{"compound": "monoclinic Ra₄Cd₂O (radium cadmium oxide)", "space_group": "C2/m, monoclinic", "system": "(301̄)-oriented surface", "method": "ML-r2SCAN meta-GGA", "work function [eV]": 2.38}